Approximate values from a learned model for known or invented materials (not first-principles results):

With ML-r2SCAN+rVV10, we obtain for the (10-10) surface of Rb6CoS4 (P63mc) a predicted gap at face of 1.24 eV.
With ML-r2SCAN, we obtain for GdBiV2O8 (R3) an elastic constant (C13) of 61 GPa.
With ML-r2SCAN with HSE06 band edges, we obtain for a vacant Li site in LiZrBr2 (P6_3/mmc) (remark: further charges may be stable) a transition level below conduction band (0/-1) of 1.12 eV.
Calculations on Al(111) in contact with scheelite-structured PbWO4(001) with ML-r2SCAN+rVV10 (remark: this method failed a lab check) yield a contact angle of 110 degrees.
Calculations on RbLiAgPS4 (I-4) with ML-r2SCAN shifted to the HSE06 gap yield a refractive index at 589 nm (across c) of 2.22.
With ML-HSE06, we obtain for Ag2ZrTe3 (P2_1/m) a predicted least direct gap of 0.72 eV.
Calculations on ScZrZn4 (F-43m) with ML-r2SCAN yield a bulk over shear modulus of 1.57.
With ML-r2SCAN+rVV10, we obtain for Pnma CaZrO3(001) on I-42m Cu2ZnSiTe4(110) an interface dipole of -1.06 eV.
Calculations on Sb2S3 (C2/m) with ML-r2SCAN and r2SCAN+rVV10 yield an ionic permittivity of 38.8.
With ML-r2SCAN, we obtain for Ba2MgGa3Al4 (P-4m2) a unscreened plasma energy of free electrons of 3.31 eV.
With ML-r2SCAN+rVV10 shifted to the HSE06 gap, we obtain for TlCaUCl6 (P-31c) a refractive index at long wavelengths of 1.74.
Calculations on Ca2Pt4Sn3 (Cmce) with ML-r2SCAN yield a reflectance (450 nm) of 44.4 %.
Calculations on the Ge/Hg0.3125Zn0.6875S0.6875Se0.3125 heterojunction grown on Si(001) with ML-HSE06 with spin–orbit coupling yield a predicted second layer's gap of 1.50 eV.
Calculations on C11Br8P2S (P2_1) with ML-r2SCAN+rVV10 yield a predicted gap slope with log volume of 0.93 eV.
Calculations on a neutral vacant Se site in In2SSe (P-6m2) (Se-rich) with ML-r2SCAN+rVV10 yield a change of net moment of 0.00 μB.
With ML-r2SCAN shifted to the HSE06 gap, we obtain for Rb2Li2CeO4 (C2/m) an onset of direct absorption at 1 per μm of 4.47 eV.
With ML-r2SCAN, we obtain for Sm2SiGeF14 (P2_1/c) (at a temperature of 300 K) a lattice thermal conductivity (c) of 1.62 W/(m K).
Calculations on YTe2Ga3 (C2/m) with ML-r2SCAN yield a resistivity times mean free path of 87 ×10⁻¹⁶ Ω m².
With ML-r2SCAN+rVV10 shifted to the HSE06 gap, we obtain for SnCl4 (P2_1/c) an efficiency of an ideal solar cell 0.5 μm thick by direct absorption of 0.0 %.
Calculations on HfNi4Si2 (Pnnm) with ML-r2SCAN yield a vibrational free energy (200 K) of 27.8 meV/atom.
With ML-r2SCAN+rVV10 and r2SCAN, we obtain for Ba2Sr3CaTe6 (C2/m) a total infrared intensity of 2004 km/mol.
With ML-r2SCAN shifted to the HSE06 gap, we obtain for NbVO5 (Pbam) a refractive index at long wavelengths of 2.14.
Calculations on a neutral O vacancy in Ba2MgIrO6 (C2/m) (O-rich) with ML-r2SCAN yield a unrelaxed formation energy of 3.87 eV.
Calculations on Cd3Au4Co2 (C2/m) with ML-r2SCAN yield an interband ε2 (1.25 eV) of 33.0.